Estimates from a network trained on simulations for real and hypothetical materials (not simulated directly)

When a tetragonal FeGa$_2$Al(101) slab (P$\bar{4}$2$_1$m) (from the bulk band edges) is calculated with ML-HSE06 hybrid DFT, the E$_{vac}$ − E$_{VBM}$ is 4.72 eV.

When a tetragonal FeNb$_2$O$_6$(001) slab (P4$_2$/mnm) (from the bulk band edges) is calculated with ML-r2SCAN+U, the E$_{vac}$ − E$_{VBM}$ is 5.10 eV.